Compound, Space group, Functional, Result
C18H8Ag3N3O3, C2/c, ML-r2SCAN+rVV10, net moment 0.000 μB/atom
CoLa6Pt6Y10, C2/m, ML-r2SCAN, resistivity times mean free path 32.2 ×10⁻¹⁶ Ω m²
Ge4K4ScSe10Tl, P-1, ML-r2SCAN+rVV10, hole density of states mass 3.34 m_e
LaO3Sb, Cc, ML-r2SCAN+rVV10, isochoric specific heat at 298 K 0.335 J/(g K)